Estimates from a network trained on simulations for materials that may not exist.

We ran ML-DFT-r2SCAN on La12Ag6Bi in P2 and found that its compression modulus is 39.5 GPa. We ran ML-DFT-r2SCAN on BaAg₄F₆ in P1 and found that its compression modulus is 53 GPa. We ran ML-r²SCAN+rVV10 on Mg₃ZnO in Pm3̄m and found that its compression modulus is 75 GPa. We ran ML-DFT-r2SCAN on Ba₄La₃Zn₂ in C2/m and found that its compression modulus is 15.3 GPa. We ran ML-r²SCAN+U on FeSnTe₄ in I4̄m2 and found that its compression modulus is 31.0 GPa. We ran ML-r²SCAN+rVV10 on Na₃S₂ in P2₁/m and found that its compression modulus is 29.1 GPa. We ran ML-DFT-r2SCAN on Ra₃Sc₄O₉ in R3̄m and found that its compression modulus is 129 GPa. When MgZr₂B₂N₂ in P3̄m1 is calculated with ML-DFT-r2SCAN, the compression modulus is 211 GPa. When Cs₂NaCl₃ in Pnma is calculated with ML-r²SCAN+rVV10, the compression modulus is 16.9 GPa. We ran ML-DFT-r2SCAN on MgFe₂P in Cmcm and found that its compression modulus is 102 GPa. We ran ML-DFT-r2SCAN on CsNaNbOF₅ in P1 and found that its compression modulus is 22.5 GPa. When SnBiO3 in P21/m is calculated with ML-r²SCAN+U, the compression modulus is 66 GPa.